RbCd(NO3)Cl2 (P63/mmc) | ML-HSEsol | predicted band gap E_g: 5.3 eV
orthorhombic CeAsSe (#62) | ML-HSE06 | predicted band gap E_g: 0.1 eV
orthorhombic CuPdSe2 (#53) | ML-HSE06 | predicted band gap E_g: 0.0 eV
Sn(TeH)I (Pnma) | ML-HSE06+D3 | predicted band gap E_g: 1.9 eV
trigonal Ga2Cu6In (#164) | ML-HSE06 | predicted band gap E_g: 0.0 eV
orthorhombic ScZrZn (#63) | ML-HSE06 | predicted band gap E_g: 0.0 eV
tetragonal RbTlS2 (#140) | ML-HSE06 with spin-orbit coupling | predicted band gap E_g: 2.2 eV
monoclinic Zn3LaH9 (#8) | ML-DD-r²SCANH with spin-orbit coupling | predicted band gap E_g: 4.4 eV